Machine-learning estimates, not calculations

Crystal & Method & Remark & Work of separation [J/m^2] \\
\hline
cubic HfB12(100)/orthorhombic Y3TaO7(010) interface & surrogate r²SCAN+rVV10 & this method failed a lab check: work of separation & 1.67 \\
cubic HfRu(110)/orthorhombic CaZrO3(100) interface & surrogate r²SCAN+rVV10 & this method failed a lab check: work of separation & 2.38 \\
orthorhombic Ca2Ge(001)/rhombohedral RbSmS2(11-20) interface & surrogate r²SCAN+rVV10 & - & 0.99 \\
Ag(111)/TiSi2(010) (C49 type) interface & surrogate r²SCAN+rVV10 & this method has passed no lab check, and failed one on pairs that react & 2.35 \\
I4/mcm Co2B(101) on Pnma TiSi(001) & surrogate r²SCAN+rVV10 & - & 3.52 \\
fcc Ac(100)/β-Mo2N(001) interface & surrogate r²SCAN+rVV10 & - & 2.2 \\
Pnma PtSi(100) on F-43m GaSb(100) & surrogate r²SCAN+rVV10 & this method failed a lab check: work of separation & 1.9 \\
trigonal Sc2C(01-11)/fcc Cu(110) interface & surrogate r²SCAN+rVV10 & - & 2.57 \\